monoclinic CaTi₁₀VCrN₁₃ [No. 12] by ML-r2SCAN → bulk modulus B0 261 GPa
BePd/a-ZrO₂ gate stack, with 7 interfacial O atoms per nm² by ML-r2SCAN (remark: a learned potential made the glass) → work of separation W_sep without relaxation 4.2 J m-2
amorphous Ni65Bi35 oxide by ML-r2SCAN with HSE06's shift (remark: a learned potential made the glass; this method failed a lab check) → estimated Tauc bandgap Eg 3.2 eV
amorphous GeSbSe (atomic ratio Ge:Sb:Se = 29:7:64) by ML-HSE06 (remark: a learned potential made the glass) → estimated band gap (tail states excluded) 2.2 eV
MnAs2O6 [P-31m] by ML-HSE06 → high-frequency dielectric constant ε∞ 3.6
hexagonal Ti₆Si₂Zr [No. 189] by ML-r2SCAN → modulus of rigidity 75 GPa
monoclinic SrSF₆ [No. 8] by ML-r2SCAN → bulk modulus B0 32 GPa
MgSe(100) [Fm-3m] with an AuZn(110) [Pm-3m] overlayer, lattice match 2 by ML-r2SCAN+rVV10 with HSE06 band edges (remark: this method failed a lab check) → Schottky barrier to the conduction band 1.0 eV
rhombohedral MgAl₂TeSeS₂ [No. 160] by ML-r2SCAN+rVV10 (remark: without LO-TO splitting) → highest optical phonon frequency at Γ 491 cm⁻¹
rhombohedral Rb₂MoI₄O₁₄ [No. 160] by ML-HSE06 → estimated E_gap 4.0 eV
BiGa₀.₇₅Sc₀.₂₅O₃/NaSbO₃ heterostructure on SrTiO₃(001) by an ML model of a dielectric-dependent hybrid+SOC (remark: this method failed a lab check) → valence band offset (BiGa₀.₇₅Sc₀.₂₅O₃ relative to NaSbO₃) 1.7 eV
InGaP₂(110)–Ru₂B₃ interface by ML-r2SCAN → interfacial energy 1.1 J m-2
rhombohedral Al₂O₃ [No. 167], vanadium incorporated on the aluminum sublattice by ML-PBE0 (remark: further charges may be stable) → charge-state transition level (0/-) referenced to the VBM 5.3 eV
tetragonal KLiGd₂Se₂O₂ [No. 88] by ML-HSE06 → estimated E_gap 3.6 eV
monoclinic Sc₅GeSe₅ [No. 12] by ML-r2SCAN+rVV10 → modulus of rigidity 51 GPa
K(110)–Nb-terminated aluminium diboride-type NbB₂(0001) interface by ML-r2SCAN+rVV10 (remark: this method failed a lab check) → interfacial work of separation 1.1 J m-2
NaPbGd5O9 [P21/c], interstitial Gd by ML-r2SCAN with HSE06 band edges (remark: further charges may be stable) → charge-state transition level (+/0) referenced to the VBM 3.0 eV
triclinic CaCdHg₂F₈ [No. 2], (-111) face by ML-r2SCAN → ionization potential 8.0 eV
orthorhombic SrSi₂O₂N₂ [No. 60], strontium vacancy by ML-DD-RSH-CAM (remark: further charges may be stable) → charge-state transition level (0/-) referenced to the VBM 1.4 eV
monoclinic Cs₃NaU₂Te₆ [No. 12] by ML-HSE06 → estimated E_gap 1.8 eV
orthorhombic Si₂O(BO₃)₂ [No. 34] by ML-r2SCAN+rVV10 → effective hole mass 7 m₀
largely disordered WZr/a-ZrO₂ gate stack, with 4.5 interfacial O atoms per nm² by ML-r2SCAN (remark: a learned potential made the glass) → work of separation W_sep without relaxation 4.0 J m-2
orthorhombic Ni₃GaTe₈ [No. 51], (011) face by ML-RPBE → RPBE ΔE_ads(*S) 0.4 eV
film of AgCl(110) [Fm-3m] on OsSb₂(110) [Pnnm] by ML-r2SCAN+rVV10 with HSE06 band edges → valence band offset (AgCl relative to OsSb₂) -0.8 eV
tetragonal CaOTeSe₂ [No. 129] by ML-r2SCAN (remark: without LO-TO splitting) → highest optical phonon frequency at Γ 542 cm⁻¹
hexagonal LaTaInCu [No. 190] by ML-PBEsol → modulus of rigidity 32 GPa
monolayer Bi2Se3 on Cu(100) by ML-r2SCAN+rVV10 with HSE06 band edges (remark: this method failed a lab check) → Schottky barrier to the conduction band -0.8 eV
Al alloyed with Sn (T = 550 K) by ML-r2SCAN → ΔG_seg (bulk → GB) -0.7 eV
Cu3NbS4 [I-4] by ML-r2SCAN (remark: without LO-TO splitting) → highest optical phonon frequency at Γ 437 cm⁻¹
amorphous Si87La10Sc3 oxynitride with 37% N by ML-r2SCAN (remark: a learned potential made the glass) → E_form -2.2 eV atom⁻¹
orthorhombic YMgTiS₄ [No. 74] by ML-r2SCAN → effective hole mass 4 m₀
hexagonal WAl₅ [No. 182], aluminum vacancy (V(Al)) diffusion, path: the easiest by ML-r2SCAN on a learned potential's paths → E_mig 0.6 eV